Estimated by a model fitted to DFT

At the estimated HSE06 level, interstitial F next to interstitial N in monoclinic HfO2 (P21/c) (remark: shallow levels aren't counted) shows a +1/0 charge-state transition energy above the VBM of 2.24 eV.

At the ML-predicted HSE06 level, a complex of As in place of one O atom and a N interstitial in Hf0.5Zr0.5O2 in hafnia's polar orthorhombic form, with Hf and Zr in alternate (001) planes (remark: shallow levels aren't counted) shows a transition level above valence band (+4/+2) of 2.05 eV.

At the ML-predicted HSE06 level, gold at a silicon site paired with a germanium atom occupying a silicon site in 4H-SiC (remark: shallow levels aren't counted) shows a ε(0/-1) above the valence band maximum of 0.86 eV.

According to ML-hybrid DFT (HSE06), interstitial vanadium next to Li substituting for Al in α-Al$_2$O$_3$ (remark: shallow levels aren't counted) has a trap level E$_t$ − E$_v$ (+2/+1) of 0.57 eV.

At the surrogate HSE06 level, substitutional sodium on the silicon sublattice beside a F_O substitution in α-quartz SiO2 (remark: shallow levels aren't counted) shows an energy of the +1/0 transition above the valence band top of 1.13 eV.

At the ML-HSE06 level, Ge on the Si site paired with Pt in place of one Si atom in diamond cubic Si (remark: shallow levels aren't counted) shows an energy of the +2/+1 transition above the valence band top of 0.01 eV.

According to ML-HSE06, Ge on Y's site next to Mg on Y's site in bixbyite Y2O3 (remark: shallow levels aren't counted) has a thermodynamic 0/-2 level above the valence band of 3.92 eV.

At the ML-estimated HSE06 level, Ca in place of one Zr atom beside B substituting for Zr in m-ZrO2 (remark: shallow levels aren't counted) shows a E(+1/0) − E_VBM of 0.78 eV.